Estimated by a model fitted to DFT

1. monoclinic HfO2, B_Hf-V_O complex: ML-HSE06 (remark: shallow levels aren't counted) transition level above valence band (-2/-3) 5.31 eV